Predictions of a model fitted to DFT for known or invented materials (not calculations)

Ba5Sr10Mo3 (Cmcm) by ML-r²SCAN -> bare intraband plasma frequency ħω_p 1.33 eV
TiFeZn (Imma) by ML-r²SCAN -> bare intraband plasma frequency ħω_p 4.00 eV
BaMg$_2$Ga$_2$ (P4/mmm) by ML-r²SCAN -> bare intraband plasma frequency ħω_p 4.72 eV
La$_4$MnTe$_2$Se (P2/m) by ML-r2SCAN+rVV10 -> bare intraband plasma frequency ħω_p 2.03 eV
BaRu$_2$Al$_2$ (P2$_1$/m) by ML-r2SCAN+rVV10 -> bare intraband plasma frequency ħω_p 2.50 eV
CdSn3AsP (Cm) by ML-r2SCAN+rVV10 -> bare intraband plasma frequency ħω_p 1.62 eV
InSn5Te4 (I4/mmm) by ML-r²SCAN -> bare intraband plasma frequency ħω_p 3.57 eV
Sr$_2$Ni$_3$GaAs$_4$ (P-4m2) by ML-r²SCAN -> bare intraband plasma frequency ħω_p 3.25 eV
Ba$_4$Cu$_5$Bi$_8$ (P4mm) by ML-r²SCAN -> bare intraband plasma frequency ħω_p 4.17 eV
Sr$_6$Mg$_{11}$Cu$_6$Ge (P1) by ML-r²SCAN -> bare intraband plasma frequency ħω_p 2.96 eV
Pb2NiFeO6 (Pmn21) by ML-r2SCAN+U -> bare intraband plasma frequency ħω_p 1.30 eV
Ta2V3Pb10 (I4) by ML-r²SCAN -> bare intraband plasma frequency ħω_p 2.38 eV
Ca$_2$PtAu (Amm2) by ML-r²SCAN -> bare intraband plasma frequency ħω_p 4.36 eV
Rh$_4$BaBi$_{12}$ (Im-3) by ML-r2SCAN+rVV10 -> bare intraband plasma frequency ħω_p 2.53 eV
Ho4NbSi (F-43m) by ML-r²SCAN -> bare intraband plasma frequency ħω_p 1.60 eV
NiPdZn$_6$ (P4/mmm) by ML-r²SCAN -> bare intraband plasma frequency ħω_p 8.19 eV
Zn$_8$Ti$_2$Si (C2/m) by ML-r²SCAN -> bare intraband plasma frequency ħω_p 3.64 eV
FeNiBiAl (Pmmm) by ML-r²SCAN -> bare intraband plasma frequency ħω_p 3.44 eV
Y$_4$Zr$_2$In$_5$NiIr (P6$_3$/mmc) by ML-r²SCAN -> bare intraband plasma frequency ħω_p 2.22 eV
YCr$_9$Si$_3$ (C2/m) by ML-r²SCAN -> bare intraband plasma frequency ħω_p 1.82 eV
LaPt$_2$Al (Pnma) by ML-r²SCAN -> bare intraband plasma frequency ħω_p 3.21 eV
SrSnGa$_3$ (I-4m2) by ML-r²SCAN -> bare intraband plasma frequency ħω_p 5.34 eV
Sc$_3$TlIn$_3$Sn$_2$ (P-62m) by ML-r²SCAN -> bare intraband plasma frequency ħω_p 3.04 eV
CaPd$_4$Te$_2$ (P4$_2$/mnm) by ML-r²SCAN -> bare intraband plasma frequency ħω_p 3.24 eV
NiGe5 (P21/m) by ML-r²SCAN -> bare intraband plasma frequency ħω_p 4.29 eV
Li2Ca14GaSn7Pt14 (I-4) by ML-r²SCAN -> bare intraband plasma frequency ħω_p 2.60 eV
CaMoNiAs$_2$ (I-4m2) by ML-r²SCAN -> bare intraband plasma frequency ħω_p 2.73 eV
Sc$_5$Sn$_3$B (P6$_3$/mcm) by ML-r²SCAN -> bare intraband plasma frequency ħω_p 2.24 eV
U$_2$Zn$_2$In (R-3m) by ML-r²SCAN -> bare intraband plasma frequency ħω_p 2.22 eV
Ba$_2$GaAu$_6$Ge (C2/m) by ML-r²SCAN -> bare intraband plasma frequency ħω_p 3.83 eV
Y$_9$Mg$_3$Sc$_3$AlSn$_8$ (C2/c) by ML-r²SCAN -> bare intraband plasma frequency ħω_p 1.66 eV
Sc$_2$Al$_9$Zn$_5$W$_5$ (P321) by ML-r²SCAN -> bare intraband plasma frequency ħω_p 2.61 eV